Rough figures, taken from calculations and perturbed at random.

Our approximate HSE estimate of the pairing energy (neutral pair from neutral constituents, energy cost of separating the pair) for interstitial H adjacent to interstitial H in Ge is 2.89 eV.
The approximate HSE data give the pairing energy (neutral pair from neutral constituents, energy cost of separating the pair) for Sb at a substitutional site adjacent to Bi at a substitutional site in Si as about -0.31 eV.
We consider Hf-site Nb adjacent to Hf-site In in monoclinic HfO2, for which the approximate HSE pairing energy (neutral pair from neutral constituents, energy cost of separating the pair) is 3.40 eV.
For La-site Y adjacent to La-site Ge in hexagonal La2O3 (No. 164), the pairing energy (neutral pair from neutral constituents, energy cost of separating the pair) expected from approximate HSE is about -0.25 eV.
Within the approximate HSE approximation, the pairing energy (neutral pair from neutral constituents, energy cost of separating the pair) for an In vacancy adjacent to In-site W in bixbyite In2O3 takes the value about 5.54 eV.
This section concerns Al-site Ga adjacent to Al-site Ca in AlN, whose pairing energy (neutral pair from neutral constituents, energy cost of separating the pair) in approximate HSE is 0.15 eV.
